Task: estimate the ML-DFT-r2SCAN result for HfNiRhZn [I-4m2].
Answer: permittivity at 633 nm (ε2) 19.2

Q: What does ML-r2SCAN+rVV10 shifted to the HSE06 gap give for B10H12F6Cl6 [P2_1/c]?
A: The estimated onset above band gap is 0.142 eV.

Q: What does ML-DFT-r2SCAN give for Mg6Ge2Si [Immm] (temp. 300 K)?
A: The tunnelling percent of conductivity is 4.6.

Q: What does ML-DFT-r2SCAN give for Fr5SrAg2F10 [I4/mmm]?
A: The net moment is 0.018 μB per atom.

Task: estimate the ML-r2SCAN+rVV10 result for a-Mg–B (53 at.% Mg and 47 at.% B, density 2.525 g/cm³) (remark: a learned potential made the glass).
Answer: mean bond length 2.358 Å

Task: estimate the ML-r2SCAN+rVV10 result for the K2LaNd3H2S8(010) surface [P2_1/c] (from the bulk band edges) (remark: 4f levels left out).
Answer: electron affinity 2.41 eV

Task: estimate the ML-r2SCAN+U result for Sr2YV7AsO19 [P-1].
Answer: electron density of states mass 8.7 m_e

Q: What does ML-DFT-r2SCAN give for W3IrB3 [Cmcm]?
A: The resistivity times mean free path along best axis is 11.6 ×10⁻¹⁶ Ω m².

Q: What does ML-DFT-r2SCAN give for Mg4In3Zn2 [C2/m]?
A: The elastic constant (C13) is 35 GPa.

Task: estimate the ML-r2SCAN shifted to the HSE06 gap result for FrKGeO3 [Cmcm].
Answer: refractive index at long wavelengths 1.71

Task: estimate the ML-DFT-HSE06 result for the (100) surface of Zn6Re2SnP2N8 [P21212] (from the bulk band edges).
Answer: electron affinity 3.42 eV

Q: What does ML-DFT-r2SCAN give for Y6InGa2 [Immm]?
A: The resistivity times mean free path is 59.9 ×10⁻¹⁶ Ω m².

Q: What does ML-DFT-r2SCAN give for ScMoN3 [P2_1/m]?
A: The ionic permittivity is 13.5.

Task: estimate the ML-DFT-r2SCAN result for CsTmGeS4 [P2_12_12_1].
Answer: volume 27.9 Å³ per atom

Task: estimate the ML-r2SCAN+U result for TaNbV2Ga2O12 [P-1].
Answer: electron mass (along c) 5.2 m_e

Q: What does ML-DFT-r2SCAN give for LaCu4Si3 [P4/mmm]?
A: The sunlight absorbed by an opaque piece is 40.5 %.